Estimates for ideal, clean interfaces

According to ML-predicted r2SCAN+rVV10, Im-3m Ta(110) on Fm-3m Pd(110) has an interfacial work of separation of 5.43 J/m2.
According to ML-predicted r2SCAN+rVV10, I-42d CdSnAs2 (101)/F-43m BN (110) has an interfacial work of separation of 0.33 J/m2.
According to ML-predicted r2SCAN+rVV10, I41md NbAs (101)/P63/mmc Ti2AlN (0001) has an interfacial work of separation of 3.9 J/m2.
At the ML-predicted r2SCAN+rVV10 level, Pa-3 PdSb2 (110)/I-42d CuGaS2 (110) (remark: this method failed a lab check: work of separation) shows an interfacial work of separation of 1.01 J/m2.
According to ML-predicted r2SCAN+rVV10, TiAl(101) on CaMoO4(001) (scheelite structure) (remark: this method failed a lab check: a work of adhesion's change between two substrates) has an interfacial work of separation of 2.02 J/m2.
At the ML-predicted r2SCAN+rVV10 level, P63/mmc Hf (0001)/Im-3m W (110) shows an interfacial work of separation of 5.04 J/m2.
At the ML-predicted r2SCAN+rVV10 level, P63/mcm Zr5Al3C(10-10) on Pnma CaSnO3(001) (remark: this method failed a lab check: work of separation) shows an interfacial work of separation of 3.66 J/m2.
At the ML-predicted r2SCAN+rVV10 level, R-3m B13C2(0001) on P63/mmc InGaO3(0001) (remark: this method failed a lab check: work of separation) shows an interfacial work of separation of 3.18 J/m2.
According to ML-predicted r2SCAN+rVV10, Fm-3m Co2FeAl (110)/P42/mnm GeO2 (100) (remark: this method failed a lab check: work of separation) has an interfacial work of separation of 1.45 J/m2.
At the ML-predicted r2SCAN+rVV10 level, Pm-3m VTc (100)/P63/mmc VP (10-10) shows an interfacial work of separation of 3.91 J/m2.
According to ML-predicted r2SCAN+rVV10, Pm-3m HoTl (110)/P2/c InNbO4 (110) (remark: this method failed a lab check: work of separation) has an interfacial work of separation of 2.69 J/m2.
At the ML-predicted r2SCAN+rVV10 level, C2/m TiO(20-1) on Pnnm CaCl2(100) (remark: this method failed a lab check: work of separation) shows an interfacial work of separation of 0.78 J/m2.
According to ML-predicted r2SCAN+rVV10, P63/mcm Y5Ge3(10-10) on Pbcn FeAl3Si2(110) has an interfacial work of separation of 2.47 J/m2.
According to ML-predicted r2SCAN+rVV10, Fm-3m K2S (110)/R-3c LaAlO3 (10-14) has an interfacial work of separation of 0.74 J/m2.
According to ML-predicted r2SCAN+rVV10, Fm-3m GeTe(100) on Pnma LaAsTe(101) has an interfacial work of separation of 0.52 J/m2.
According to ML-predicted r2SCAN+rVV10, P63mc CdSe (11-20)/R-3m Sb2Te3 (0001) has an interfacial work of separation of 0.22 J/m2.
At the ML-predicted r2SCAN+rVV10 level, Cmcm TiSi2 (001)/P-3m1 CaZn2P2 (0001) (remark: this method failed a lab check: work of separation) shows an interfacial work of separation of 1.32 J/m2.
According to ML-predicted r2SCAN+rVV10, Im-3m Li(100) on P63/mmc Ta4AlC3(0001) has an interfacial work of separation of 2.1 J/m2.
According to ML-predicted r2SCAN+rVV10, P4/mmm NbRu (101)/I4/mcm Hf2Ge (101) has an interfacial work of separation of 3.96 J/m2.
According to ML-predicted r2SCAN+rVV10, Pmmn RuB2 (100)/Pm-3m ZrRh3 (111) has an interfacial work of separation of 4.43 J/m2.
According to ML-predicted r2SCAN+rVV10, I4/mmm Ca4P2O (001)/P4/nmm Ba2OTe (001) has an interfacial work of separation of 0.43 J/m2.
At the ML-predicted r2SCAN+rVV10 level, I4/mmm In (101)/Fddd Sc2S3 (001) (remark: this method failed a lab check: work of separation) shows an interfacial work of separation of 0.63 J/m2.
According to ML-predicted r2SCAN+rVV10, Pnma Ba3GeO (010)/Pm-3m K3OI (100) has an interfacial work of separation of 0.9 J/m2.
At the ML-predicted r2SCAN+rVV10 level, I4/mmm VNi3 (001)/Cmcm CaSO4 (010) (remark: this method failed a lab check: work of separation) shows an interfacial work of separation of 0.67 J/m2.
At the ML-predicted r2SCAN+rVV10 level, CuZn (110) in contact with ruthenium diboride-structured OsB2 (210) (remark: this method has passed no lab check, and failed one on pairs that react) shows an interfacial work of separation of 2.91 J/m2.
At the ML-predicted r2SCAN+rVV10 level, P63/mmc Tc(10-10) on P-4m2 AlInP2(112) [zincblende (110)] (remark: this method failed a lab check: work of separation) shows an interfacial work of separation of 2.61 J/m2.
At the ML-predicted r2SCAN+rVV10 level, Sr (001) in contact with HfO2 (111) (baddeleyite type) (remark: this method failed a lab check: a work of adhesion's change between two substrates) shows an interfacial work of separation of 0.87 J/m2.
At the ML-predicted r2SCAN+rVV10 level, Im-3m Li (110)/Pca21 ZrO2 (110) (remark: this method failed a lab check: work of separation) shows an interfacial work of separation of 1.69 J/m2.
At the ML-predicted r2SCAN+rVV10 level, Fd-3m ZnGa2O4 (100)/P21/c NdS2 (010) shows an interfacial work of separation of 1.8 J/m2.
According to ML-predicted r2SCAN+rVV10, Fm-3m ErAs (100)/Pm-3m Ti3InN (100) has an interfacial work of separation of 2.86 J/m2.
At the ML-predicted r2SCAN+rVV10 level, P63/mmc Tc(0001) on Pm-3m NbO(100) shows an interfacial work of separation of 4.46 J/m2.
At the ML-predicted r2SCAN+rVV10 level, R-3m PdCoO2 (01-12)/P-43m Cu3TaTe4 (110) (remark: this method failed a lab check: work of separation) shows an interfacial work of separation of 0.89 J/m2.